These calculated values have been blurred a little, so none is exact.

The approximate r2SCAN number for the vacancy formation energy of vacancy-mediated palladium diffusion on the rhodium sublattice in Rh is 1.8 eV.
Question: For the Ca_Ga-B_Ga complex in GaN, what is the binding energy (positive if they attract) (between neutral defects) in approximate HSE06? Answer: 0.9 eV.
When vacancy-mediated platinum diffusion on the nickel sublattice in NiSi (No. 62, orthorhombic) is treated with approximate r2SCAN, the top of the highest hop in which the guest moves is about 2.48 eV.
For Se_Si at the a-Co₀.₅₀Si₀.₅₀/Si contact (plane 2, site 1, 4 Si neighbours, sample 2), the approximate r²SCAN (VASP, relaxed) segregation energy from the bulk is -1.35 eV.
Entry for vacancy-mediated zinc diffusion on the calcium sublattice in CaF₂ (No. 225, fluorite-type, q = -2): approximate HSE06 top of the highest hop in which the guest moves = about 0.91 eV.
Property: upper bound on the migration barrier (in all three dimensions); system: Heᵢ diffusion in BeO (No. 186, wurtzite, q = 0); approximate r2SCAN value: 2.02 eV.
Q: What is the approximate HSE06 transition level below conduction band (+1/-1) for the Oᵢ-Ti_In complex in cubic In₂O₃? A: 0.4 eV.
Method: approximate r2SCAN; property: segregation energy (from the interior of Si); structure: indium substituted for germanium or silicon at the interface of Ge grown on Si(001) (1.69 x 10^14 cm^-2); value: about -0.63 eV.
For reference, the approximate r2SCAN segregation energy per defect for a Σ13(510) grain boundary in W with B at interstitial site 1 and Si at the roomy substitutional site is -1.48 eV.
Here the lowest energy found relative to the nearest pair (charge -4, 4.02 Å apart) for the C_O-Ba_Hf complex in monoclinic HfO₂ is given by approximate r2SCAN as about -0.6 eV.
Our approximate r²SCAN with hybrid band edges estimate of the electron barrier for a film of amorphous Nb₀.₈Ba₀.₂O₂.₂ on 1L WS₂ (remark: a learned potential made the glass; this method failed its lab check) is 0.88 eV.
In the approximate HSE06 description of the N_S-Mo_W complex in 2H-WS₂, the binding energy (positive if they attract) (Fermi level at mid-gap) is about -0.31 eV.
For the transition level below conduction band (0/-2) of the Cuᵢ-Sc_Hf complex in monoclinic HfO₂, approximate HSE06 yields 0.14 eV.
Here the top of the highest hop in which the guest moves for vacancy-mediated boron diffusion on the lanthanum sublattice in La₂O₃ (No. 164, hexagonal, q = -3) is given by approximate r2SCAN as 1.22 eV.
For vacancy-mediated zinc diffusion on the cobalt sublattice in CoSi₂ (No. 225, fluorite-type), we find the approximate r2SCAN migration barrier (in all three dimensions) to be about 2.7 eV.
For the lowest energy found relative to the nearest pair (charge +2, 4.81 Å apart) for the V_O-Hf_Zr complex in monoclinic ZrO₂ (No. 14), the approximate r2SCAN value is 0.1 eV.
The table lists the approximate PBE0 transition level above valence band (0/-1) for the Sr_Hf-Al_Hf complex in ferroelectric orthorhombic HfO₂ (remark: the host may rearrange around Al_Hf–Sr_Hf(0); the host may rearrange around Al_Hf–Sr_Hf(-1)) as 0.98 eV.
